Source of all values: a machine-learned model estimating the named method's output, not calculations or measurements. Some random noise has been added.

The pairing energy (isolated neutral defects minus neutral pair, positive if bound) that ML-HSE06 assigns to a complex of C on the N sublattice and a single Ba atom replacing B at nearest-neighbour separation in cubic BN is 1.6 eV.
In the ML-HSE06 description of a vacancy on the Ga sublattice paired with Ti occupying one Ga site at nearest-neighbour distance in zinc-blende GaAs, the pair binding strength (energy by which the neutral pair lies below its separate neutral constituents) is 1.3 eV.
For the pair stabilization energy (energy saved by combining two neutral defects into a neutral complex) for the nearest-neighbour pair of Br on the As sublattice and one Cr atom in place of a host Ga atom in GaAs (F-43m), the ML-HSE06 value is 0.58 eV.
When one Zn atom in an interstitial position in the first coordination shell of the C_N substitutional defect in Si3N4 (P63/m) is treated with ML-HSE06, the neutral complex binding energy is about 5.17 eV.
For Zr substituting for Te and a single Hf adatom side by side in monolayer MoTe2 (remark: all defects neutral), the ML-HSE06 pairwise binding energy is 0.98 eV.
For a system consisting of a vacant O site and W substituting for Zr on neighbouring sites in Hf0.5Zr0.5O2 in hafnia's polar orthorhombic form, with Hf and Zr in alternate (001) planes, the ML-HSE06 pair binding energy (energy of the isolated neutral defects minus that of the neutral pair) is 2.1 eV.
Next is Ba on the Si sublattice paired with the H_C substitutional defect at nearest-neighbour distance in SiC (F-43m) (remark: all defects neutral), where ML-HSE06 puts the defect-defect binding energy at about 3.42 eV.
ML-HSE06 pair binding strength (energy by which the neutral pair lies below its separate neutral constituents) for a complex of the O vacancy and the Au-on-La substitution at nearest-neighbour separation in LaAlO3 (R-3c): 5.80 eV.
For reference, the ML-HSE06 pair binding strength (energy by which the neutral pair lies below its separate neutral constituents) for a complex of Ni occupying one La site and one Ti atom in an interstitial position at nearest-neighbour separation in LaAlO3 (R-3c) is about 6.0 eV.
The short answer is that the ML-HSE06 pair binding energy (neutral charge states, negative if unbound) for one O atom in an interstitial position adjacent to the Co_Ga substitutional defect in GaN is about 1.57 eV.
Checked the ML-HSE06 complex binding energy (sum of the two neutral formation energies minus that of the neutral pair) for the Cr_i defect adjacent to As on the O sublattice in anatase TiO2 and got 2.3 eV.
